# Neural-network predictions for real and hypothetical materials (not first-principles results)

Task: estimate the ML-RPBE result for the (110) surface of PrPdMg5 (P4/mmm).
Answer: DFT-RPBE adsorption energy E_ads of H -0.5 eV

Q: What does ML-DFT (r2SCAN) give for the (10-11) surface plane of MoB₂ (P6/mmm)?
A: The *OH adsorption energy ΔE from r2SCAN is -0.7 eV.